Estimated by a model fitted to DFT

When the cubic Laves phase MgCu2(111)/orthorhombic Ag2BaSnSe4(010) interface is calculated with surrogate r²SCAN+rVV10 (remark: this method failed a lab check: work of separation), the ideal work of separation is 1.38 J m⁻². When the rhombohedral Te4O9(0001)/tetragonal Ca4As2O(101) interface is calculated with surrogate r²SCAN+rVV10, the ideal work of separation is 0.98 J m⁻². We ran surrogate r²SCAN+rVV10 on the α-Al(111)/trigonal NiTe2(0001) interface and found that its ideal work of separation is 0.92 J m⁻². We ran surrogate r²SCAN+rVV10 on P63/mmc Ru(10-10) on I4/mmm MoSi2(110) and found that its ideal work of separation is 4.87 J m⁻². When the tetragonal BaHI(001)/tetragonal CuAlSe2(110) interface is calculated with surrogate r²SCAN+rVV10, the ideal work of separation is 0.19 J m⁻². We ran surrogate r²SCAN+rVV10 on the orthorhombic TiGe2(111)/orthorhombic ScAlN2(010) [wurtzite (10-10)] interface (remark: this method failed a lab check: work of separation) and found that its ideal work of separation is 1.88 J m⁻². When the hexagonal GaN(10-10)/orthorhombic Rh2O3(100) interface is calculated with surrogate r²SCAN+rVV10, the ideal work of separation is 2.23 J m⁻². When SiO2(001) (α-cristobalite type) covered by Ni(001) is calculated with surrogate r²SCAN+rVV10 (remark: this method failed a lab check: a work of adhesion's change between two substrates), the ideal work of separation is 2.14 J m⁻². We ran surrogate r²SCAN+rVV10 on the orthorhombic TiSi(110)/B2 NdZn(100) interface and found that its ideal work of separation is 2.57 J m⁻². We ran surrogate r²SCAN+rVV10 on P42/mnm SnO2(100) on P-3m1 Tm2O2S(0001) and found that its ideal work of separation is 1.39 J m⁻². We ran surrogate r²SCAN+rVV10 on the hexagonal WN(10-12)/face-centered cubic Pt(110) interface and found that its ideal work of separation is 5.75 J m⁻². When I4/mmm HfH2(101) on R-3m PdCoO2(01-15) is calculated with surrogate r²SCAN+rVV10, the ideal work of separation is 3.27 J m⁻².